Zr2Ti2VO8 (#1) | ML-DFT-r2SCAN | average electron effective mass 8.1 m0
Li2AcMo3As2O16F (P-1) | ML-DFT-r2SCAN | average electron effective mass 7.9 m0
Ba2EuPaO6 (#14), carriers: electrons | ML-HSE06 with spin-orbit coupling where it matters, over all directions | average electron effective mass 16.1 m0
C4H6BF4LiO2 (#19) | ML-r2SCAN+rVV10 | average electron effective mass 8.5 m0
TiIrBi (#216) | ML-DFT-r2SCAN | average electron effective mass 0.273 m0
NaCuPO4 (#62) | ML-r2SCAN+U | average electron effective mass 13.7 m0
SrLaAgSe3 (#62) | ML-r2SCAN+rVV10 | average electron effective mass 0.88 m0
V3Hg2Br7F12 (#12) | ML-r2SCAN+U | average electron effective mass 8.9 m0
SrCeCd2P2O2 (#99) | ML-DFT-r2SCAN | average electron effective mass 24.3 m0
C5H6MnN2O6 (#14) | ML-r2SCAN+U+rVV10 | average electron effective mass 7.5 m0
KEr2AuSe4 (#63) | ML-DFT-r2SCAN | average electron effective mass 0.66 m0
FrNpGaAuSe4 (#161) | ML-r2SCAN+rVV10, without spin-orbit coupling, over all directions | average electron effective mass 2.34 m0
NaCa2La4Os3O15 (#174) | ML-DFT-r2SCAN | average electron effective mass 6.8 m0
RbCuCdS2 (#67) | ML-r2SCAN+rVV10 | average electron effective mass 0.43 m0
CsTb2Na3Te5 (#63) | ML-r2SCAN+rVV10 | average electron effective mass 0.60 m0
Na6SnB2Br2O7 (I4mm) | ML-DFT-r2SCAN | average electron effective mass 0.51 m0
calcium hydride (#194) | ML-DFT-r2SCAN | average electron effective mass 0.53 m0
K2Cu2TiTe4 (#21) | ML-r2SCAN+rVV10 | average electron effective mass 0.88 m0
Na3Ce6SBr17 (C2/c) | ML-r2SCAN+rVV10 | average electron effective mass 48 m0
Si3ZrSe8 (R-3m) | ML-r2SCAN+rVV10 | average electron effective mass 0.38 m0
KTiS3 (#2) | ML-r2SCAN+rVV10 | average electron effective mass 1.94 m0
Mg3CdO4 (#221) | ML-HSE06 with spin-orbit coupling where it matters, over all directions | average electron effective mass 0.29 m0
Tl4Ca3F10 (#139) | ML-DFT-r2SCAN | average electron effective mass 0.66 m0
CsGeP (R3m) | ML-r2SCAN+rVV10 | average electron effective mass 0.35 m0